Output of a DFT surrogate for materials that may not exist (not simulated directly)

an ML model of a learned potential run on amorphous Si64Y36 oxynitride with 26% N finished: density ρ = 3.6 g/cm3
ML-r²SCAN with HSE06's shift run on amorphous Hf52Bi26Sr22 oxide (remark: a learned potential made the glass; this method failed a lab check) finished: estimated Tauc-plot optical bandgap = 3.9 eV
ML-DFT (r2SCAN) run on ZrCoIn (P-62m), (10-10) surface finished: surface energy = 1.7 J/m^2
ML-r²SCAN+rVV10 run on Si12H10Pt3ClO4 (P-1) finished: hole mass = 1.7 m₀